- orthorhombic GeMg5Rh (space group Cmmm): ML-DFT-HSE06 estimated VBM–CBM gap 0.00 eV
- orthorhombic Al2CaO4 (space group Cccm): an ML model of an optimally tuned hybrid with spin-orbit coupling estimated VBM–CBM gap 8.20 eV